# Surrogate-model predictions

With ML-r2SCAN meta-GGA, we obtain for Y5Rh6Ba [Immm, No. 71] a real part of the relative permittivity at 633 nm of -3.7.
Calculations on La2Fe5Zn12 [R-3m] with ML-r2SCAN meta-GGA yield a real part of the relative permittivity at 633 nm of -4.7.
Calculations on Sc2Ir5CrB2 [P4/mbm, No. 127] with ML-r2SCAN meta-GGA yield a real part of the relative permittivity at 633 nm of 11.2.
With ML-r2SCAN meta-GGA, we obtain for Ca2PdZn6Ga [R-3m] a real part of the relative permittivity at 633 nm of -12.4.
Calculations on BaIr2PdGa4 [R-3m, No. 166] with ML-r2SCAN meta-GGA yield a real part of the relative permittivity at 633 nm of -4.5.
With ML-r2SCAN meta-GGA, we obtain for ScCo2B6 [Immm] a real part of the relative permittivity at 633 nm of 3.9.
With ML-r2SCAN meta-GGA, we obtain for Ru6Mo5Au [Immm] a real part of the relative permittivity at 633 nm of -6.6.
With ML-r2SCAN meta-GGA, we obtain for Ni2MnGa [I4/mmm, No. 139] a real part of the relative permittivity at 633 nm of 0.1.
Calculations on Sc2Fe4Cu9Pd9 [Fmmm] with ML-r2SCAN meta-GGA yield a real part of the relative permittivity at 633 nm of -6.7.
With ML-r²SCAN+rVV10, we obtain for Nb3Ni2Te6Pd2 [P42/mnm] a real part of the relative permittivity at 633 nm of 7.6.
With ML-r2SCAN meta-GGA, we obtain for CaPt4Zn2 [I4/mmm, No. 139] a real part of the relative permittivity at 633 nm of -1.3.
Calculations on Pd9Mg2In [P-1, No. 2] with ML-r2SCAN meta-GGA yield a real part of the relative permittivity at 633 nm of -8.3.
Calculations on EuCu5P3 [Cmcm, No. 63] with ML-r2SCAN meta-GGA yield a real part of the relative permittivity at 633 nm of 8.8.
With ML-r2SCAN meta-GGA, we obtain for CuNiSe4 [C2/m] a real part of the relative permittivity at 633 nm of -16.0.
With ML-r2SCAN meta-GGA, we obtain for Ag3Ge2Au8 [Pba2, No. 32] a real part of the relative permittivity at 633 nm of -15.5.
With ML-r²SCAN+rVV10, we obtain for HfTiTeO2 [P4/nmm, No. 129] a real part of the relative permittivity at 633 nm of 5.9.
With ML-r2SCAN meta-GGA, we obtain for SrPd8P2 [C2/m, No. 12] a real part of the relative permittivity at 633 nm of -4.2.
Calculations on YNb2In [P4/mmm, No. 123] with ML-r2SCAN meta-GGA yield a real part of the relative permittivity at 633 nm of 0.3.
Calculations on P4W4C3N2 [R3m, No. 160] with ML-r2SCAN meta-GGA yield a real part of the relative permittivity at 633 nm of 15.3.
Calculations on La2Rh3IrP4 [P-4m2] with ML-r2SCAN meta-GGA yield a real part of the relative permittivity at 633 nm of 4.1.
Calculations on Pd7As [Fm-3m, No. 225] with ML-r2SCAN meta-GGA yield a real part of the relative permittivity at 633 nm of -12.7.
Calculations on Zr2Bi4Ir7 [C2/m, No. 12] with ML-r²SCAN+rVV10 yield a real part of the relative permittivity at 633 nm of 3.8.
Calculations on Sc2AsSe [I41/amd] with ML-r2SCAN meta-GGA yield a real part of the relative permittivity at 633 nm of 5.9.
With ML-r2SCAN meta-GGA, we obtain for La4CoAg3 [Pm-3m] a real part of the relative permittivity at 633 nm of -1.2.